Surrogate-model predictions for materials that may not exist (not calculations).

[ML-DFT-r2SCAN] Zn2ScV3N6 in C2/m: plasma energy ħω_p = 1.74 eV
[ML-r2SCAN+rVV10] Ca8Sb5Te in I-4: plasma energy ħω_p = 1.62 eV
[ML-r2SCAN+rVV10] Ba4Ca2InGa3Bi8 in P-3m1: plasma energy ħω_p = 1.54 eV
[ML-DFT-r2SCAN] ZrSc2Ni21Ge7P8 in Cm: plasma energy ħω_p = 2.49 eV
[ML-DFT-r2SCAN] Ta3Nb7Mo5W in P4/mmm: plasma energy ħω_p = 7.35 eV
[ML-r2SCAN, from the Fermi surface] KNb2O6 in Pmma: mean plasma frequency = 1.36 eV
[ML-DFT-r2SCAN] AcNiAl in P2_13: plasma energy ħω_p = 2.10 eV
[ML-DFT-r2SCAN] SrV6Sn2 in P4/mmm: plasma energy ħω_p = 2.25 eV